Bi3SbS6 (P21/m); ML-r2SCAN and r2SCAN+rVV10; ε(0): 69